Surrogate-model predictions

Q: What does ML-HSE06 hybrid DFT give for carbon replacing aluminum next to niobium replacing aluminum (C(Al)–Nb(Al)) in w-aluminium nitride (remark: shallow levels aren't counted)?
A: The charge-state transition level (0/+) referenced to the VBM is 3.52 eV.

Q: What does surrogate HSE06 hybrid DFT give for Nb on Zr's site next to Zn on Zr's site in monoclinic ZrO2 (P21/c) (remark: shallow levels aren't counted)?
A: The charge-state transition level (+/2+) referenced to the VBM is 0.38 eV.

Q: What does ML-predicted HSE06 hybrid DFT give for calcium replacing silicon next to gallium replacing silicon (Ca(Si)–Ga(Si)) in alpha-quartz silicon(IV) oxide (P3₂21) (remark: shallow levels aren't counted)?
A: The charge-state transition level (2-/-) referenced to the VBM is 3.57 eV.

Q: What does ML-HSE06 hybrid DFT give for lithium replacing gallium next to the oxygen interstitial (Li(Ga)–Oᵢ) in wurtzite gallium mononitride (P6₃mc) (remark: shallow levels aren't counted)?
A: The charge-state transition level (0/+) referenced to the VBM is 0.5 eV.

Task: estimate the ML-estimated HSE06 hybrid DFT result for lithium replacing hafnium next to the sodium interstitial (Li(Hf)–Naᵢ) in m-hafnium(IV) oxide (remark: shallow levels aren't counted).
Answer: charge-state transition level (0/+) referenced to the VBM 0.72 eV

Task: estimate the surrogate HSE06 hybrid DFT result for lanthanum replacing hafnium next to sodium replacing zirconium (La(Hf)–Na(Zr)) in hafnium zirconate (HfZrO₄) (Pc) (compositionally ordered alloy) (remark: shallow levels aren't counted).
Answer: charge-state transition level (-/0) referenced to the VBM 1.02 eV

Q: What does estimated HSE06 hybrid DFT give for carbon replacing strontium next to silicon replacing titanium (C(Sr)–Si(Ti)) in tetragonal strontium titanium trioxide (remark: shallow levels aren't counted)?
A: The charge-state transition level (0/2+) referenced to the VBM is 2.36 eV.

Q: What does ML-HSE06 hybrid DFT give for beryllium replacing carbon next to titanium replacing carbon (Be(C)–Ti(C)) in 4H-carborundum (P6₃mc) (remark: shallow levels aren't counted)?
A: The charge-state transition level (2-/-) referenced to the VBM is 2.25 eV.